Learned estimates of DFT results for known or invented materials (not calculations)

MgGaAlSi10O24 in P1 by ML-DFT-r2SCAN => electronic permittivity by r2SCAN 2.20
silver β-alumina (AgAl$_{11}$O$_{17}$) by ML-DFT-r2SCAN => electronic permittivity 3.11